Machine-learning estimates, not calculations

Crystal & Functional & Remark & Work of separation W_sep [J/m2] \\
\hline
quartz-type GeO2(0001)/Re(0001) interface & ML-estimated r2SCAN+rVV10 & this method failed a lab check: a work of adhesion's change between two substrates & 0.67 \\
Na(110) on B-ended MgB2(10−14) (aluminium diboride structure) & ML-estimated r2SCAN+rVV10 & this method has passed no lab check, and failed one on pairs that react & 1.11 \\
film of Na(100) [Im-3m] on FePt(001) [P4/mmm] & ML-estimated r2SCAN+rVV10 & - & 1.82 \\
film of TiC(100) [Fm-3m] on HfMo2(100) [Fd-3m] & ML-estimated r2SCAN+rVV10 & - & 3.31 \\
film of Ag3Sn(100) [Pmmn] on YAg(100) [Pm-3m] & ML-estimated r2SCAN+rVV10 & - & 2.38 \\
film of LuMg(100) [Pm-3m] on Co2FeGa(100) [Fm-3m] & ML-estimated r2SCAN+rVV10 & - & 4.07 \\
film of BaNbO3(100) [Pm-3m] on NdTe(100) [Fm-3m] & ML-estimated r2SCAN+rVV10 & - & 1.29 \\
film of Pt2B(0001) [P63/mmc] on Si(100) [Fd-3m] & ML-estimated r2SCAN+rVV10 & this method failed a lab check: work of separation & 3.42 \\
ZnF2(110)/Ba(110) interface & ML-estimated r2SCAN+rVV10 & this method failed a lab check: a work of adhesion's change between two substrates & 2.3 \\
film of TaO2(100) [P42/mnm] on CdAs2(110) [I4122] & ML-estimated r2SCAN+rVV10 & this method failed a lab check: work of separation & 0.56 \\
Pnma MoO3(100) on P-4m2 Ga2AsP(100) [zincblende (110)] & ML-estimated r2SCAN+rVV10 & - & 0.46 \\
film of PrCd(111) [Pm-3m] on LaCd(111) [Pm-3m] & ML-estimated r2SCAN+rVV10 & - & 2.26 \\
film of AlInAs2(112) [P-4m2] [zincblende (110)] on ZnSe(110) [F-43m] & ML-estimated r2SCAN+rVV10 & - & 1.35 \\
K(110) on BaO-ended BaTiO3(001) (cubic perovskite structure) & ML-estimated r2SCAN+rVV10 & this method failed a lab check: a work of adhesion's change between two substrates & 0.22 \\
film of Mo2N(100) [I41/amd] on TiAl(110) [P4/mmm] & ML-estimated r2SCAN+rVV10 & - & 4.24 \\
film of Ni2Si(001) [Pnma] on PbSe(110) [Fm-3m] & ML-estimated r2SCAN+rVV10 & this method failed a lab check: work of separation & 1.53 \\